Rough figures, taken from calculations and perturbed at random.

As for the Al-for-Ga or Al-for-In substitution at the heterointerface of In₀.₅Ga₀.₅P on (001)-oriented GaAs (1.56×10¹⁴ per cm²), the interfacial segregation energy relative to bulk GaAs with approximate r²SCAN comes out at -0.1 eV.
For a system consisting of the Ge/Si(001) heterojunction with Zn on an interfacial Ge or Si site (1.69×10¹⁴ per cm²), the approximate HSE06 interfacial segregation energy (Si bulk reference) is about -0.89 eV.
Our approximate r²SCAN estimate of the interfacial segregation energy relative to bulk In₀.₅Al₀.₅P for Mn in place of Al, Ga or In at the interface of In0.5Al0.5P on In0.5Ga0.5P(001) (1.55×10¹⁴ per cm²) is about -0.2 eV.
Approximate r²SCAN interfacial segregation energy (Ge bulk reference) for carbon occupying the germanium site at the interface of GaAs grown on (001)-oriented germanium (1.55×10¹⁴ per cm²): -0.27 eV.
Estimated interfacial segregation energy relative to bulk Si₀.₇₅Ge₀.₂₅ for Pb in place of Ge or Si at the interface of Si0.75Ge0.25 on Si(110) (1.19×10¹⁴ per cm²) (remark: the alloy is an ordered stand-in) (approximate r²SCAN): about -0.10 eV.
At the approximate HSE06 level, the interfacial segregation energy relative to bulk Al₀.₂₅Ga₀.₇₅As for the Ge-for-Al or Ge-for-Ga substitution at the heterointerface of Al₀.₂₅Ga₀.₇₅As on (001)-oriented GaAs (1.56×10¹⁴ per cm²) is -0.05 eV.
Turning to sulfur occupying the germanium site at the interface of GaAs grown on (110)-oriented germanium (1.46×10¹⁴ per cm²) (remark: another sort of site lies lower), the approximate r²SCAN interfacial segregation energy (Ge bulk reference) amounts to -0.4 eV.
Entry for Bi in place of Ge or Si at the interface of Si on Si0.75Ge0.25(001) (0.83×10¹⁴ per cm²) (remark: the alloy is an ordered stand-in): approximate r²SCAN interfacial segregation energy relative to bulk Si₀.₇₅Ge₀.₂₅ = about -0.03 eV.
Approximate HSE06 predicts the interfacial segregation energy relative to bulk Si₀.₇₅Ge₀.₂₅ for Li (interstitial) at the boundary between the Si₀.₇₅Ge₀.₂₅ layer and the underlying Si(001) (1.69×10¹⁴ per cm²) (remark: the alloy is an ordered stand-in) to be about 0.03 eV.
